Output of a DFT surrogate:

We ran ML-HSE06 hybrid DFT on a Te vacancy in orthorhombic Te2Pt3S8 [#55] (remark: further charges may be stable) and found that its transition level above valence band (0/-1) is 0.79 eV. When Te on I's site in ThNI [P4/nmm] is calculated with ML-HSE06 hybrid DFT (remark: further charges may be stable), the transition level above valence band (0/-1) is 1.03 eV. We ran ML-HSE06 hybrid DFT on Mg substituting for Ga in orthorhombic Ba2GaO2N [#36] (remark: further charges may be stable) and found that its transition level above valence band (0/-1) is 0.85 eV. When Hf on Mo's site in Cu2MoO4 [Fddd] is calculated with ML-HSE06 hybrid DFT (remark: further charges may be stable), the transition level above valence band (0/-1) is 0.57 eV. When N on O's site in CaH2Sb2O7 [C2/c] is calculated with ML-HSE06 hybrid DFT (remark: further charges may be stable), the transition level above valence band (0/-1) is 2.58 eV. We ran ML-r2SCAN with HSE06 band edges on a Cs vacancy in orthorhombic CsCdP3O9 [#62] (remark: further charges may be stable) and found that its transition level above valence band (0/-1) is 1.71 eV. When Mn substituting for Ga in monoclinic CaGa2O4 [#14] is calculated with ML-HSE06 hybrid DFT (remark: further charges may be stable), the transition level above valence band (0/-1) is 3.40 eV. We ran ML-DD-RSH-CAM on a Be antisite on the Te site in monoclinic MnBeTe2 [#8] (remark: further charges may be stable) and found that its transition level above valence band (0/-1) is 1.53 eV. We ran ML-r2SCAN+rVV10 with HSE06 band edges on C on N's site in PNF2 [Cmc21] (remark: further charges may be stable) and found that its transition level above valence band (0/-1) is 3.62 eV. We ran ML-r2SCAN+rVV10 with HSE06 band edges on As on Se's site in In6Se7 [P21/m] (remark: further charges may be stable) and found that its transition level above valence band (0/-1) is 0.00 eV. When N substituting for Se in monoclinic Sb4(P2Se6)3 [#14] is calculated with ML-r2SCAN+rVV10 with HSE06 band edges (remark: further charges may be stable), the transition level above valence band (0/-1) is 0.23 eV. When a Se vacancy in monoclinic Ag2MgSiSe3Te [#8] is calculated with ML-DD-RSH-CAM (remark: further charges may be stable), the transition level above valence band (0/-1) is 1.51 eV. We ran ML-HSE06 hybrid DFT on Br on S's site in PtS2 [R-3m] (remark: further charges may be stable) and found that its transition level above valence band (0/-1) is 1.86 eV. When an O vacancy in rhombohedral CaMg3(ZrO3)4 [#155] is calculated with ML-DD-RSH-CAM (remark: further charges may be stable), the transition level above valence band (0/-1) is 6.30 eV. When C substituting for P in tetragonal InAlP2 [#115] is calculated with ML-HSE06 hybrid DFT (remark: further charges may be stable), the transition level above valence band (0/-1) is 0.06 eV. When a La antisite on the Te site in monoclinic LaCuTe2 [#14] is calculated with ML-r2SCAN+rVV10 with HSE06 band edges (remark: further charges may be stable), the transition level above valence band (0/-1) is 0.80 eV.